| Crystal | Space group | Case | Method | Remark | Result |
|---|---|---|---|---|---|
| orthorhombic SrIn2Se4 | Fddd | In-site Ge (Ge_{In}) | ML-HSE06 | further charges may be stable | (0/-1) thermodynamic transition level above the valence band edge 2.02 eV |
| monoclinic Ti2Ta2O9 | P2/m | - | ML-r2SCAN | - | high-frequency dielectric constant 5.49 |
| CuAu(101) deposited on antifluorite-type Na2O(111) | - | - | ML-r2SCAN+rVV10 with HSE06 band edges | - | electron barrier height 2.60 eV |
| amorphous Si0.57P0.37B0.06O1.03N0.75 | - | - | ML-r2SCAN with HSE06's shift | a learned potential made the glass; this method failed a lab check | estimated Tauc-plot optical bandgap 5.33 eV |
| β-Al0.75In0.5Ga0.75O3/β-Al0.75Ga1.25O3 on β-Al1.25Ga0.75O3(001) | - | - | an ML model of a dielectric-dependent hybrid + spin-orbit coupling | this method failed a lab check | CBO (β-Al0.75Ga1.25O3 − β-Al0.75In0.5Ga0.75O3) 0.79 eV |
| amorphous Al2O3-Ta2O5-SiO2 (molar ratio 50.5:33:16.5) | - | - | ML-r2SCAN | a learned potential made the glass | energy of formation -3.03 eV atom⁻¹ |
| amorphous Zn44In39Si17 oxide | - | - | ML-r2SCAN+rVV10 | a learned potential made the glass | Young's modulus 95 GPa |
| orthorhombic Y6Rh2Al | Immm | - | ML-r2SCAN | - | bulk modulus 64 GPa |
| monoclinic RaHf2Zn4 | P2_1/m | - | ML-r2SCAN | - | shear modulus μ 21.7 GPa |
| rhombohedral NdAlO3(10-11) covered by bcc Na(110) | - | - | ML-r2SCAN+rVV10 | this method failed a lab check | interfacial work of separation 0.87 J/m^2 |
| cubic LuS(100) covered by monoclinic MgGeO3(110) | - | - | ML-r2SCAN+rVV10 | this method failed a lab check | interfacial work of separation 1.62 J/m^2 |
| monoclinic ZrVGe2 | P2_1/m | (100) slab | ML-r2SCAN | - | electron work function 4.18 eV |